Machine-learning estimates, not calculations

Gd2BiO2(001) (I4/mmm)/LaCuO2(01-12) (R-3m) interface by ML-predicted r²SCAN+rVV10 (remark: this method failed a lab check: work of separation) -> W_sep 1.6 J m-2